C₉H₁₀N₄O₄ (P1̄, #2)
functional: ML-r2SCAN+rVV10
effective mass of holes: 8 m_0

tetragonal GeO₂(101) contacted by Al(110)
functional: ML-r2SCAN+rVV10 with HSE06 band edges
remark: this method failed a lab check
electron barrier height: 0.3 eV

Sn(101)/single-layer PbI₂ junction
functional: ML-r2SCAN+rVV10 with HSE06 band edges
remark: this method failed a lab check
electron barrier height: -0.1 eV

melt-quenched amorphous Al₀.₆₁N₀.₂₉H₀.₁ (2.329 g/cc)
functional: ML-r2SCAN+rVV10
remark: a learned potential made the glass
Young's modulus of elasticity: 142 GPa

melt-quenched amorphous lanthanum calcium oxynitride (La₀.₈₁Ca₀.₁₉O₁.₀₂₂N₀.₂₅₅)
functional: ML-r2SCAN+rVV10
remark: a learned potential made the glass
energy of formation from the elements: -3.0 eV/atom

TiS contact on ZnSe(110)
functional: ML-r2SCAN with HSE06 band edges
remark: this method failed a lab check
electron barrier height: 0.9 eV

melt-quenched amorphous S₀.₄₃Se₀.₃₇Ge₀.₂
functional: ML-r2SCAN with HSE06's shift
remark: a learned potential made the glass; this method failed a lab check
predicted Tauc-plot optical bandgap: 2.0 eV

C₉H₁₂BrNiN₅O₆ (P1̄, #2)
functional: ML-r2SCAN+rVV10
electron band mass: 9 m_0